Surrogate-model predictions

Formula  Method  Remark  Work of separation per unit area [J m⁻²]
film of BaMoO3(111) on SiO2(101) [P4_12_12]  estimated r2SCAN+rVV10  this method failed a lab check: work of separation  2.95
P-3m1 Pr2O3(0001) on F-43m AgI(110)  estimated r2SCAN+rVV10  -  0.37
film of FeNi3(100) on ferroelectric orthorhombic ZrO2(100)  estimated r2SCAN+rVV10  this method failed a lab check: work of separation  2.3
Pm-3m ScAl3(100) on I4/mmm Ba2ZnN2(001)  estimated r2SCAN+rVV10  this method failed a lab check: work of separation  1.97